{"formula": "cubic PtSn₂(111)/tetragonal TlAlF₄(001)", "xc": "ML-r²SCAN+rVV10", "remark": "this method failed a lab check", "work of separation [J m-2]": 0.26}
{"formula": "hexagonal Zr(0001)/trigonal BaMg₂Bi₂(0001)", "xc": "ML-r²SCAN+rVV10", "remark": "this method failed a lab check", "work of separation [J m-2]": 1.79}
{"formula": "orthorhombic Zn₂SnO₄(101) [spinel (111)]/rhombohedral Sb(0001)", "xc": "ML-r²SCAN+rVV10", "remark": "this method failed a lab check", "work of separation [J m-2]": 0.79}
{"formula": "Fe2P-type Pd₂Si(112̄1)/tetragonal Mo₂N(100)", "xc": "ML-r²SCAN+rVV10", "remark": "this method failed a lab check", "work of separation [J m-2]": 3.00}
{"formula": "trigonal BaMg₂Sb₂(101̄1)/TiSi₂(111) [Fddd]", "xc": "ML-r²SCAN+rVV10", "remark": "this method failed a lab check", "work of separation [J m-2]": 0.85}
{"formula": "I-42m NiSi3P4(102) on Fm-3m ThN(110)", "xc": "ML-r²SCAN+rVV10", "remark": "this method failed a lab check", "work of separation [J m-2]": 2.56}
{"formula": "cubic CoSi(100)/monoclinic Ir₄Si₅(001)", "xc": "ML-r²SCAN+rVV10", "remark": "this method failed a lab check", "work of separation [J m-2]": 3.26}
{"formula": "tetragonal SrWO₄(001)/monoclinic Zn₃Mo₂O₉(001)", "xc": "ML-r²SCAN+rVV10", "remark": "this method failed a lab check", "work of separation [J m-2]": 0.98}
{"formula": "tetragonal CaO₂(001)/tetragonal Si₃Ge(110) [diamond structure (100)]", "xc": "ML-r²SCAN+rVV10", "remark": "this method failed a lab check", "work of separation [J m-2]": 4.49}
{"formula": "P63/mmc Ru(10-10) on I-4 ZnGa2Se4(100)", "xc": "ML-r²SCAN+rVV10", "remark": "this method failed a lab check", "work of separation [J m-2]": 1.99}
{"formula": "orthorhombic InOF(100)/α-Co₂Si(100)", "xc": "ML-r²SCAN+rVV10", "remark": "this method failed a lab check", "work of separation [J m-2]": 2.17}
{"formula": "orthorhombic Cu₃Sn(001)/orthorhombic PtF₄(100)", "xc": "ML-r²SCAN+rVV10", "remark": "this method failed a lab check", "work of separation [J m-2]": 2.15}